Within ML-DFT (r2SCAN), NaZr₈TaC₈Bi₂ (P3m1, #156) is found to have a plasma frequency of 3.57 eV.
Within ML-DFT (r2SCAN), Nb₆Rh₇Al₁₆ (Fm-3m, #225) is found to have a plasma frequency of 2.48 eV.
YGa₄SiAs₂ (P4/mmm, #123) was studied in ML-DFT (r2SCAN), where its plasma frequency equals 5.12 eV.
Sc₂MoC₃ (P-3m1, #164) was studied in ML-DFT (r2SCAN), where its plasma frequency equals 3.44 eV.
Within ML-DFT (r2SCAN), V₇Ni₅Bi₄ (P1, #1) is found to have a plasma frequency of 1.13 eV.
Within ML-DFT (r2SCAN), Sr₉Sn₃N₂ (P-3m1, #164) is found to have a plasma frequency of 1.80 eV.
Within ML-DFT (r2SCAN), Ca7Zn4Cu3Si7Sn7Pd16 (P1) is found to have a plasma frequency of 3.67 eV.
Within ML-DFT (r2SCAN), CuNiK (Cm, #8) is found to have a plasma frequency of 3.11 eV.